# ML estimates for real and hypothetical materials (not calculations)

ML-r²SCAN gives rhombohedral TbNb6Se8 (space group #148) a least unscreened plasma energy over polarisations of 0.71 eV. ML-r²SCAN predicts that monoclinic K3Mg2SnS6 (space group #12) has a least unscreened plasma energy over polarisations of 0.84 eV.